{"formula": "ZrO2", "sg": "P2/c, No. 13", "case": "(010) facet", "xc": "ML-r²SCAN", "predicted surface bandgap Eg [eV]": 4.0}
{"formula": "Ba4Ta2ZnRu2O15", "sg": "C2, No. 5", "xc": "ML-r²SCAN", "elastic constant C33 [GPa]": 246}
{"formula": "Mn7Ni4Sn3Pd27Au7", "sg": "R-3m, No. 166", "xc": "ML-r²SCAN", "ρ_calc [g/cm³]": 12}
{"formula": "CrAs2", "sg": "C2/m", "xc": "ML-r²SCAN", "intensity reflection coefficient at 550 nm [%]": 50}